Learned estimates of DFT results for possibly hypothetical materials:

With ML-r2SCAN+U, we obtain for Mg3 Na5 O10 Sb2 [P1, No. 1] (remark: without LO-TO splitting) a maximum zone-center phonon frequency (no LO-TO splitting) of 639 cm^-1.

Calculations on HgGaAlSe4 [I-4] with ML-r²SCAN yield an electronic contribution to the dielectric constant from r2SCAN of 6.94.